Learned estimates of DFT results for possibly hypothetical materials (not calculations)

junction between La0.5Y0.5Al0.5In0.5O3 and AgTaO3 on NdGaO3(001) by an ML model of a dielectric-dependent hybrid + SOC (remark: this method failed a lab check) → electron barrier from the first layer into the second -2.4 eV
zinc-lanthanum-germanium metallic glass (48 at.% Zn, 36 at.% La and 16 at.% Ge) by ML-r2SCAN+rVV10 (remark: a learned potential made the glass) → Young's modulus 53 GPa
KGdTe2 (Fd-3m, #227), tellurium monovacancy, in the growth limit that most favours this defect by ML-r2SCAN+rVV10 with HSE06 band edges (remark: further charges may be stable) → formation energy with Fermi level in mid gap 0.5 eV
(10-11) CaHf2N3 surface (P63/mmc, #194) by ML-r2SCAN → surface energy 1.8 J/m²
Re11H12O6 (P-1, #2) by ML-r2SCAN+rVV10 → hole mass 6 m_e
(001) ScRhZn2 surface (I4/mmm, #139) by ML-r2SCAN → surface energy 1.5 J/m²
Ba3Sn on amorphous ZrO2 by ML-r2SCAN (remark: a learned potential made the glass; this method failed a lab check) → effective work function 3.5 eV
Y5S2 (C2/c, #15) by ML-r2SCAN → plasma frequency 1.5 eV